Estimated by a model fitted to DFT

formula; symmetry; system; theory; remark; result
monoclinic HfO2; -; complex of a Mn_Hf substitution and Ti substituting for Hf; ML-estimated HSE06; shallow levels aren't counted; -1/-2 level, VBM-referenced 2.78 eV
wurtzite GaN; P63mc; vacancy of Ga next to interstitial Li; estimated HSE06; shallow levels aren't counted; transition level above valence band (-1/-2) 1.47 eV
monoclinic ZrO2; P21/c; iron on the zirconium site beside aluminum substituting for zirconium; ML-HSE06; shallow levels aren't counted; (-1/-2) level measured from the valence band maximum 1.59 eV
bulk 2H-WSe2; -; molybdenum replacing a tungsten atom next to interstitial nickel; ML-predicted HSE06; shallow levels aren't counted; ε(+1/0) above the valence band maximum 0.79 eV
alpha-quartz SiO2; P3221; one O atom in an interstitial position next to substitutional Al on the Si site; ML-estimated HSE06; shallow levels aren't counted; thermodynamic charge transition level (+1/0) from the valence band 1.15 eV
β-Ga2O3; C2/m; In on Ga's site next to Mo on Ga's site; ML-predicted HSE06; shallow levels aren't counted; transition level above valence band (+1/0) 3.14 eV
2H-MoS2; P63/mmc; extra, interstitial N atom beside O on the S site; ML-estimated HSE06; shallow levels aren't counted; E(+1/0) − E_VBM 0.68 eV
3C-SiC; F-43m; interstitial Cr next to interstitial Si; ML-predicted HSE06; shallow levels aren't counted; +3/+2 thermodynamic level (from VBM) 0.4 eV
zinc-blende InP; F-43m; V_P-Na_i pair; estimated HSE06; shallow levels aren't counted; transition level above valence band (+2/0) 0.8 eV
hexagonal La2O3; -; one Si atom in place of a host La atom directly beside substitutional Be on the La site; ML-estimated HSE06; shallow levels aren't counted; transition level above valence band (-3/-4) 5.09 eV
ceria (CeO2); -; Lu on Ce's site next to interstitial Co; estimated HSE06; shallow levels aren't counted; energy of the +3/+2 transition above the valence band top 0.7 eV
α-Al2O3; -; nearest-neighbor pair of Ge in place of one Al atom and Fe in place of one Al atom; ML-HSE06; shallow levels aren't counted; transition level for +3/+2 relative to the VBM 0.03 eV
MgO; Fm-3m; F on O's site next to Te on O's site; ML-HSE06; shallow levels aren't counted; ε(+2/+1) − E_V 1.19 eV
hafnon, HfSiO4; -; Ga at a site normally held by Si immediately neighbouring the Al_Si substitutional defect; estimated HSE06; shallow levels aren't counted; transition level above valence band (0/-1) 0.93 eV
InGaZnO4; P2/m; B_Ga-Fe_In complex, an ordered alloy; surrogate HSE06; shallow levels aren't counted; +1/0 level relative to the VBM 0.43 eV
wurtzite BeO; -; single Cu interstitial and C at a site normally held by Be side by side; surrogate HSE06; shallow levels aren't counted; transition level above valence band (+1/-1) 6.09 eV
rhombohedral LaAlO3; -; extra Ni atom between lattice sites as a nearest neighbour of C at an interstitial site; surrogate HSE06; shallow levels aren't counted; energy of the -1/-2 transition above the valence band top 4.12 eV
zinc-blende ZnSe; -; S on Se's site next to Si on Se's site; ML-HSE06; shallow levels aren't counted; transition level above valence band (+2/0) 0.19 eV
Si2N2O; Cmc21; complex of a strontium atom occupying a silicon site and an oxygen vacancy; ML-estimated HSE06; shallow levels aren't counted; thermodynamic 0/-1 level above the valence band 3.24 eV
SiGe, ordered as zinc blende (the real alloy is random); -; Fe on the Ge site next to an extra, interstitial Ni atom; ML-estimated HSE06; shallow levels aren't counted; thermodynamic charge transition level (+1/0) from the valence band 0.18 eV
β-Si3N4; -; Hf on the Si sublattice and a vacancy left by a missing Si atom side by side; surrogate HSE06; shallow levels aren't counted; thermodynamic -2/-3 level above the valence band 3.12 eV
bixbyite In2O3; -; complex of O replacing an In atom and a vacancy on the O site; surrogate HSE06; shallow levels aren't counted; transition level above valence band (+3/+2) 1.31 eV
rutile SnO2; -; Cu_i defect as a nearest neighbour of Re occupying one Sn site; ML-HSE06; shallow levels aren't counted; transition level above valence band (+5/+4) 0.6 eV
cubic ZnS; -; nearest-neighbor pair of a Zn_i interstitial and As substituting for Zn; ML-estimated HSE06; shallow levels aren't counted; thermodynamic +2/+1 level above the valence band 0.84 eV
zinc-blende AlAs; -; nearest-neighbor pair of a C_i interstitial and Si substituting for Al; ML-HSE06; shallow levels aren't counted; transition level above valence band (+1/0) 0.97 eV
wurtzite AlN; -; substitutional Sn on the Al site as a nearest neighbour of substitutional Sc on the Al site; ML-estimated HSE06; shallow levels aren't counted; thermodynamic charge transition level (+1/-1) from the valence band 4.36 eV
zinc-blende ZnTe; -; nearest-neighbour pair of C at a site normally held by Te and the Mn_Zn substitutional defect; ML-predicted HSE06; shallow levels aren't counted; thermodynamic +1/0 level above the valence band 0.02 eV
wurtzite ZnO; -; nearest-neighbor pair of F on the O site and C replacing an O atom; ML-HSE06; shallow levels aren't counted; transition level above valence band (+3/+1) 0.38 eV
zinc-blende GaAs; -; In on Ga's site next to Ti on Ga's site; surrogate HSE06; shallow levels aren't counted; location of ε(+1/0) above the valence band edge 0.68 eV
c-Si; -; Bi_Si substitutional defect immediately neighbouring Fe substituting for Si; ML-estimated HSE06; shallow levels aren't counted; (+1/0) level measured from the valence band maximum 1.04 eV
tetragonal SrTiO3; -; Fe_Ti-Be_i complex; ML-estimated HSE06; shallow levels aren't counted; (+2/+1) level measured from the valence band maximum 0.87 eV
h-BN; P63/mmc; Ga substituting for B directly beside C occupying one B site; estimated HSE06; shallow levels aren't counted; thermodynamic charge transition level (0/-1) from the valence band 4.72 eV